NaSr3Y7Cd2Te16 (P-3m1) by ML-DFT (r2SCAN) => bulk modulus 31.7 GPa
isokite (CaMg(PO4)F) by ML-DFT (r2SCAN) => bulk modulus 104 GPa
Na4Ba8SbAs3O4 (Pm, No. 6) by ML-r2SCAN+rVV10 => bulk modulus 40.9 GPa
IrCrN2 (I-42d, No. 122) by ML-DFT (r2SCAN) => bulk modulus 233 GPa
Ni2Pd4GaSi5 (Pmc21) by ML-DFT (r2SCAN) => bulk modulus 164 GPa
La6In2CO (Fm-3m, No. 225) by ML-DFT (r2SCAN) => bulk modulus 64 GPa
Ba3CaCr2O8 (Amm2, No. 38) by ML-r2SCAN+U => bulk modulus 116 GPa
P11H9ClCuN9 (P21/m, No. 11) by ML-r2SCAN+rVV10 => bulk modulus 25.9 GPa